Estimates for ideal, clean interfaces

P63/mmc MgMoN2(10-10) on Pbam Pb3O4(110) was studied in surrogate r²SCAN+rVV10, where its interfacial work of separation equals 1.33 J m-2.
Within surrogate r²SCAN+rVV10, R-3m CsICl2(10-11) on R-3m Ca2PI(10-14) is found to have an interfacial work of separation of 1.16 J m-2.
Pnma CaSc2O4(100) on I41/amd NbBO4(100) was studied in surrogate r²SCAN+rVV10, where its interfacial work of separation equals 1.22 J m-2.
Within surrogate r²SCAN+rVV10, CuZn(110) in contact with MgCO$_{3}$(10$\bar{1}$4) (remark: this method failed a lab check: a work of adhesion's change between two substrates) is found to have an interfacial work of separation of 0.46 J m-2.